Rough figures, taken from calculations and perturbed at random.

For the F–N complex (F_O–N_O) in zircon-type ZrSiO4 (remark: F_O–N_O(+5) may not be converged; the host may rearrange around F_O–N_O(+5)), the approximate r2SCAN transition level above valence band (+5/+2) is -0.76 eV.
For reference, the approximate HSE06 migration barrier (along [1 1 0]) for F migration by the interstitial mechanism in SnO2 (P42/mnm, rutile, charge +1) is about 2.07 eV.
The binding energy (positive if they attract) (Si_Al(+1) + H_i(-1) → Si_Al–H_i(0)) obtained with approximate HSE06 for the Si–H complex (Si_Al–H_i) in zinc-blende AlAs is about 0.85 eV.
The approximate HSE06 binding energy (positive if they attract) (between neutral defects) for the F–Zn complex (F_O–Zn_Sn) in rutile SnO2 (#136) is 2.98 eV.
Entry for the B_Si defect coordinated to 1 Ti and 4 Si at site 2 in plane 1 of Si/a-Ti0.33Si0.67 junction sample 3: approximate HSE06 + spin-orbit coupling shift of the electron barrier = about 0.0 eV.
In approximate HSE06, the energy relative to the main interface site (in place of N, in the interior of AlN) associated with C incorporated on the N sublattice at the AlN-on-GaN(0001) interface (2.85×10¹⁴ per cm²) is about 0.90 eV.
Going by approximate HSE06, the segregation energy (from the interior of InP) for zinc substituted for gallium or indium at the interface between In0.5Ga0.5As and the InP(001) substrate (1.43×10¹⁴ per cm²) should be about -0.3 eV.
The metastable transition level above valence band (0/-1) that approximate HSE06 assigns to the N–P complex (N_Te–P_Te) in zinc-blende ZnTe (remark: a lower state of N_Te–P_Te(-1) may be missing) is about 0.4 eV.
Entry for substitutional Sn on the Al, Ga or In site at the In0.5Al0.5As/In0.5Ga0.5As(001) heterointerface (0.72×10¹⁴ per cm²): approximate r2SCAN segregation energy (from the interior of In0.5Al0.5As) = -0.1 eV.
What does approximate r2SCAN give for the migration barrier (within the (0 0 1) plane) of Al interstitial migration in 4H-SiC (charge state +3)? 1.90 eV.
